Estimated by a model fitted to DFT

- Pm-3m Cu3Au(100) on Pa-3 PtAs2(100): surrogate r2SCAN+rVV10 (remark: this method failed a lab check: work of separation) work of separation 2.5 J/m²